These calculated values have been blurred a little, so none is exact.

Going by approximate HSE06, the metastable ε(0/1-) − E_v for a silicon antisite on the carbon site complexed with an interstitial nitrogen atom (Si_C–N_i) in 4H-SiC (remark: Si_C–N_i(0) is lower with its parts further apart; Si_C–N_i can rearrange into a lower defect) should be 2.13 eV.
For reference, the approximate HSE06+SOC conduction band offset E_c(GaSb) − E_c(In0.5Al0.5As0.75Sb0.25) for the In0.5Al0.5As0.75Sb0.25–GaSb heterointerface, strained to GaSb (001) is 0.20 eV.
With the approximate r2SCAN functional, the energy for In-site substitution in the In0.5Ga0.5As interior with respect to the main interfacial site for Be in place of Ga or In at the interface of In0.5Ga0.5As on InP(001) (1.43×10¹⁴ per cm²) works out to 0.00 eV.
Density functional theory with approximate HSE06 puts the binding energy of the complex for neutral pair from neutral constituents (positive means attraction) for substitutional yttrium on the aluminum site complexed with substitutional zirconium on the aluminum site (Y_Al–Zr_Al) in 2H-AlN at about 0.09 eV.
We report the approximate HSE06+SOC conduction band offset E_c(AlAs0.375P0.625) − E_c(AlAs) for the AlAs–AlAs1−xPx (x = 0.625) heterointerface, strained to GaAs (001) as about -0.3 eV.
The approximate r2SCAN functional places the segregation energy relative to bulk germanium for the Ge/Si0.25Ge0.75(001) heterojunction with an interfacial Ge or Si atom replaced by S (1.59×10¹⁴ per cm²) (remark: the alloy is an ordered stand-in) at about -0.1 eV.
At the approximate r2SCAN level, the energy of segregation per defect for a Σ17(410) grain boundary in Cu with S in hole 1 and O for its roomy atom is -0.6 eV.
